Estimates from a network trained on simulations:

formula; method; remark; work of separation [J/m²]
bilayer CuAlP2Se6; ML-r²SCAN+rVV10; this method failed a lab check; 0.270
BL CuSe2; ML-r²SCAN+rVV10; this method failed a lab check; 0.442
bilayer MnNiTe4; ML-r²SCAN+rVV10; this method failed a lab check; 0.491
BL Sr2CuO2Br2; ML-r²SCAN+rVV10; this method failed a lab check; 0.297
BL NaW2O2Cl6; ML-r²SCAN+rVV10; this method failed a lab check; 0.236
BL Ta2S; ML-r²SCAN+rVV10; this method failed a lab check; 0.622
bilayer SeO2; ML-r²SCAN+rVV10; this method failed a lab check; 0.340
bilayer FeO(OH); ML-r²SCAN+rVV10; this method failed a lab check; 0.912
BL CrTeBr; ML-r²SCAN+rVV10; this method failed a lab check; 0.248
bilayer YOBr; ML-r²SCAN+rVV10; this method failed a lab check; 0.242
BL ZrS; ML-r²SCAN+rVV10; this method failed a lab check; 0.480
BL YOCl; ML-r²SCAN+rVV10; this method failed a lab check; 0.266
bilayer CrP2S7; ML-r²SCAN+rVV10; this method failed a lab check; 0.222
BL FeSe2; ML-r²SCAN+rVV10; this method failed a lab check; 0.422
BL AgCSb2H3; ML-r²SCAN+rVV10; this method failed a lab check; 0.324
bilayer Nb2MnS6; ML-r²SCAN+rVV10; this method failed a lab check; 0.343
bilayer ScTe2; ML-r²SCAN+rVV10; this method failed a lab check; 0.349
BL Li3TeO3(OH); ML-r²SCAN+rVV10; this method failed a lab check; 0.290
BL SbOF2; ML-r²SCAN+rVV10; this method failed a lab check; 0.396
BL P2Te3; ML-r²SCAN+rVV10; this method failed a lab check; 0.329
BL TaFeTe4; ML-r²SCAN+rVV10; this method failed a lab check; 0.360
BL Sb2Se3; ML-r²SCAN+rVV10; this method failed a lab check; 0.302
bilayer TiSeTe; ML-r²SCAN+rVV10; this method failed a lab check; 0.338
BL CrCuP2Se6; ML-r²SCAN+rVV10; this method failed a lab check; 0.274
BL TcC4N4F(H2N)2; ML-r²SCAN+rVV10; this method failed a lab check; 0.325
BL TaTe2; ML-r²SCAN+rVV10; this method failed a lab check; 0.413
BL HfNCl; ML-r²SCAN+rVV10; this method failed a lab check; 0.251
BL BiSe; ML-r²SCAN+rVV10; this method failed a lab check; 0.333
bilayer GeI2; ML-r²SCAN+rVV10; this method failed a lab check; 0.202
BL AlGeTe; ML-r²SCAN+rVV10; this method failed a lab check; 0.241
BL Ta2Te; ML-r²SCAN+rVV10; this method failed a lab check; 0.524
bilayer TlOCl; ML-r²SCAN+rVV10; this method failed a lab check; 0.290